Predictions of a model fitted to DFT for real and hypothetical materials (not calculations).

We ran ML-r2SCAN+rVV10 on Fm-3m RbI(110)/Pnma GeS(100) (remark: this method failed a lab check) and found that its separation work is 0.23 J/m2.

When amorphous Cu-Si-S-Ge (23 at.% Si, 20 at.% S and 17 at.% Ge, balance Cu) is calculated with ML-r2SCAN+D3 (remark: a learned potential made the glass), the formation energy is -0.54 eV/atom.

When orthorhombic Al$_4$Er$_3$Si$_4$ (Immm, orthorhombic) is calculated with ML-r2SCAN, the G-modulus is 46.5 GPa.

When Pa and O on each other's sites in PaO2F (P3m1) (charge: 0) is calculated with ML-r2SCAN+rVV10, the site-exchange energy for two neighboring atoms is 9.39 eV.

We ran ML-r2SCAN+rVV10 on the neutral S vacancy (V$_{\mathrm{S}}$) in trigonal Cr$_2$KAs$_2$S$_4$ (P-3m1, trigonal) (S-rich) and found that its E$_f$ is 1.93 eV.

We ran ML-r2SCAN on a cubic Pd$_3$NdS$_4$(310) slab (Pm-3n, cubic) and found that its workfunction is 4.82 eV.

When the Fm-3m LiI(110)/R-3m TlSbTe$_2$(0001) heterojunction is calculated with ML-r2SCAN+rVV10 with HSE06 band edges, the valence band discontinuity ΔE$_v$ (positive if higher in LiI) is -2.29 eV.

When the InAlN (In fraction 0.3125)/GaN interface on CdO(0001) is calculated with ML-HSE06 + SOC (remark: this method failed a lab check), the conduction band discontinuity ΔE$_c$ (positive if higher in GaN) is -0.09 eV.

When trigonal Cu$_3$Ni$_2$ (P-3m1, trigonal) is calculated with ML-r2SCAN, the G-modulus is 73 GPa.

When monoclinic Mn$_3$LiTeS$_4$ (P2$_1$, monoclinic) is calculated with ML-r2SCAN, the estimated band gap E$_g$ is 0.11 eV.

When Fr2YbGa4Cl7O3 (P21/c) is calculated with an ML model of an optimally tuned hybrid with spin-orbit coupling, the estimated band gap E$_g$ is 4.41 eV.

When amorphous Ge0.9Ca0.1O1.9 on GaN is calculated with ML-r2SCAN with hybrid band edges (remark: a learned potential made the glass; this method failed a lab check), the electron injection barrier is 0.97 eV.

We ran ML-r2SCAN on the (114) surface of UIn2 (I41/amd) and found that its workfunction is 3.81 eV.

When BL Ta$_3$AsSe$_7$ is calculated with ML-r2SCAN+rVV10 (remark: this method failed a lab check), the interfacial work of separation is 0.339 J/m2.

When rhombohedral sodium hexafluoroarsenate(V) (R-3, rhombohedral) is calculated with ML-r2SCAN (remark: without LO-TO splitting), the highest phonon wavenumber at q = 0 (without LO–TO splitting) is 686 cm-1.

When an orthorhombic Sn$_4$Se$_9$(010) slab (Pca2$_1$, orthorhombic) is calculated with an ML model of the study of adsorption in HSE06+D4 (starting from r2SCAN+rVV10's structures), the HSE06-D4 adsorption energy of CO is -0.30 eV.

We ran ML-r2SCAN on the (11-20) surface of ZrTa3GaSi2Ir (R3m) and found that its workfunction is 4.17 eV.

When hexagonal ScBaO$_3$ (P6$_3$/mmc, hexagonal) is calculated with ML-r2SCAN+U, the bulk elastic modulus is 113 GPa.

When LiMnInI4 (P4/mmm) is calculated with ML-r2SCAN+U+rVV10, the estimated band gap E$_g$ is 2.21 eV.

When hexagonal SnTiHfAs (P6$_3$mc, hexagonal) is calculated with ML-r2SCAN, the plasma frequency is 3.71 eV.

We ran ML-r2SCAN+rVV10 on Fd-3m Lu2Ti2O7(100) on Fm-3m Co(100), fit 2 (remark: this method failed a lab check) and found that its separation work is 1.51 J/m2.

We ran ML-r2SCAN+rVV10 on orthorhombic C$_{18}$H$_{15}$Br$_2$Sb (Fdd2, orthorhombic) and found that its formation energy from the elements is 0.01 eV/atom.

We ran ML-r2SCAN on one aluminum and one boron atom with their lattice sites swapped in monoclinic Bi$_2$AlLi$_2$BS$_7$ (P2, monoclinic) (charge: 0) and found that its site-exchange energy for two neighboring atoms is 0.08 eV.

When KBr2F (P4/mmm) is calculated with ML-r2SCAN+rVV10, the effective mass of holes is 1.44 mₑ.